{"compound": "Ba2YCuPtS6", "space_group": "P212121", "method": "ML-r2SCAN", "optical dielectric constant": 7.31}
{"compound": "BiAuSeS", "space_group": "R3m", "method": "ML-r²SCAN and r²SCAN+rVV10", "optical dielectric constant": 9.5}
{"compound": "Sn2MoF8", "space_group": "P-1", "method": "ML-HSE06", "optical dielectric constant": 3.04}
{"compound": "AgC4As3", "space_group": "Ima2", "method": "ML-r²SCAN and r²SCAN+rVV10", "optical dielectric constant": 6.84}
{"compound": "TlInSe2", "space_group": "P21/c", "method": "ML-r2SCAN", "optical dielectric constant calculated with r2SCAN": 8.3}
{"compound": "NaCrF4", "space_group": "P21/c", "method": "ML-HSE06", "optical dielectric constant": 2.16}
{"compound": "MgCd2ZnS4", "space_group": "I-4", "method": "ML-HSE06", "optical dielectric constant": 4.78}
{"compound": "Zn2HgBi2Se3S3", "space_group": "P-42c", "method": "ML-r²SCAN and r²SCAN+rVV10", "optical dielectric constant": 9.5}
{"compound": "Nb5O6(BO3)", "space_group": "I4mm", "method": "ML-HSE06", "optical dielectric constant": 7.78}
{"compound": "FeMnCr4O8", "space_group": "F-43m", "method": "ML-HSE06, on the structure from r²SCAN+U", "optical dielectric constant": 4.71}
{"compound": "Y2Al4Te6Se2S", "space_group": "Cc", "method": "ML-r²SCAN and r²SCAN+rVV10", "optical dielectric constant": 6.56}
{"compound": "BaYbI4", "space_group": "P2/m", "method": "ML-r2SCAN", "optical dielectric constant calculated with r2SCAN": 3.80}
{"compound": "Pr2Al2Tl5InB4O16", "space_group": "P1", "method": "ML-HSE06", "optical dielectric constant": 3.75}
{"compound": "NaGe2N3", "space_group": "Cmc21", "method": "ML-r2SCAN", "optical dielectric constant": 4.62}
{"compound": "Y3InN4", "space_group": "I4/mmm", "method": "ML-HSE06", "optical dielectric constant": 7.25}
{"compound": "CsK2NpO5", "space_group": "R3m", "method": "ML-HSE06", "optical dielectric constant": 3.12}